Estimates for ideal, clean interfaces

Formula  Functional  Remark  Result
Cmcm BaPd(010) on Fm-3m Au(110)  estimated r2SCAN+rVV10  -  interface separation energy 1.93 J/m^2
P63/mmc TiSe(10-10) on P4/mmm NbIr(101)  estimated r2SCAN+rVV10  -  interface separation energy 2.39 J/m^2
film of tetragonal Nb4O5(201) on cubic Ag2MoO4(111)  estimated r2SCAN+rVV10  this method failed a lab check: work of separation  interface separation energy 1.68 J/m^2
film of cubic Fe(100) on cubic Si(100)  estimated r2SCAN+rVV10  this method failed a lab check: work of separation  interface separation energy 4.07 J/m^2
film of cubic LiCl(100) on cubic TlBr(110)  estimated r2SCAN+rVV10  -  interface separation energy 0.26 J/m^2
R-3m Ti8C5(0001) on P6/mmm TiB2(0001)  estimated r2SCAN+rVV10  -  interface separation energy 8.49 J/m^2
film of hexagonal PdTe(10-10) on orthorhombic SrHfO3(010)  estimated r2SCAN+rVV10  this method failed a lab check: work of separation  interface separation energy 0.57 J/m^2
film of hexagonal LaBr3(10-10) on tetragonal Ga2Te5(100)  estimated r2SCAN+rVV10  -  interface separation energy 0.23 J/m^2
film of tetragonal CuAl2(101) on cubic VN(100)  estimated r2SCAN+rVV10  -  interface separation energy 1.58 J/m^2
film of cubic CsBr(110) on tetragonal SrO2(001)  estimated r2SCAN+rVV10  -  interface separation energy 0.34 J/m^2
P21/m Ta2Se3(10-1) on Fm-3m Al(100)  estimated r2SCAN+rVV10  -  interface separation energy 0.66 J/m^2
film of tetragonal AlInAs2(100) [zincblende (110)] on orthorhombic Sr3SiO(100)  estimated r2SCAN+rVV10  -  interface separation energy 0.97 J/m^2
film of orthorhombic Nb2C(100) on orthorhombic AlGaN2(010) [wurtzite (10-10)]  estimated r2SCAN+rVV10  this method failed a lab check: work of separation  interface separation energy 3.74 J/m^2
film of cubic YIr2(100) on hexagonal NiSb(10-10)  estimated r2SCAN+rVV10  -  interface separation energy 2.92 J/m^2
film of tetragonal La2BiO2(101) on cubic PtSn2(111)  estimated r2SCAN+rVV10  -  interface separation energy 1 J/m^2
film of tetragonal YB4(001) on orthorhombic PtO2(110)  estimated r2SCAN+rVV10  this method failed a lab check: work of separation  interface separation energy 5.5 J/m^2
film of cubic Nb3Sn(100) on cubic YB12(100)  estimated r2SCAN+rVV10  -  interface separation energy 5.13 J/m^2
Al3Sc(111) on Ta-ended TaN(10−12) (tungsten carbide structure)  estimated r2SCAN+rVV10  this method has passed no lab check, and failed one on pairs that react  work of interfacial separation per unit area 3.1 J/m^2
interface between Ba(110) and PdCoO2(01−12) (delafossite structure)  estimated r2SCAN+rVV10  this method has passed no lab check, and failed one on pairs that react  work of interfacial separation per unit area 2.21 J/m^2
film of cubic ZrN(100) on cubic K2SnCl6(100)  estimated r2SCAN+rVV10  this method failed a lab check: work of separation  interface separation energy 0.44 J/m^2
interface between Bi(0001) and KCl(001) (rock salt structure)  estimated r2SCAN+rVV10  this method failed a lab check: a work of adhesion's change between two substrates  work of interfacial separation per unit area 0.19 J/m^2
film of tetragonal Hf2Si(001) on orthorhombic Ta5B6(010)  estimated r2SCAN+rVV10  -  interface separation energy 5.33 J/m^2
film of rhombohedral GeTe(11-20) on monoclinic Te2O5(001)  estimated r2SCAN+rVV10  -  interface separation energy 0.6 J/m^2
film of hexagonal Tl(10-11) on tetragonal IrO2(100)  estimated r2SCAN+rVV10  -  interface separation energy 1.64 J/m^2
film of cubic BeSe(110) on tetragonal K2PdCl4(100)  estimated r2SCAN+rVV10  -  interface separation energy 0.12 J/m^2
film of cubic NdTe(100) on tetragonal FeNi(001)  estimated r2SCAN+rVV10  -  interface separation energy 2.07 J/m^2
film of cubic ZrN(100) on cubic LaRu2(111)  estimated r2SCAN+rVV10  -  interface separation energy 2.22 J/m^2
interface between W(110) and AlN(11−20) (wurtzite structure)  estimated r2SCAN+rVV10  this method failed its lab check  work of interfacial separation per unit area 2.63 J/m^2
film of cubic Ta(111) on cubic Pd13Te3(111)  estimated r2SCAN+rVV10  -  interface separation energy 5.64 J/m^2
film of hexagonal LaZn5(0001) on cubic HfIr3(110)  estimated r2SCAN+rVV10  -  interface separation energy 4.2 J/m^2
film of cubic LaPt2(110) on hexagonal AlN(11-20)  estimated r2SCAN+rVV10  this method failed a lab check: work of separation  interface separation energy 2.07 J/m^2
P63/mmc Zr(10-11) on P63/mcm Sc5Si3(10-10)  estimated r2SCAN+rVV10  -  interface separation energy 3.19 J/m^2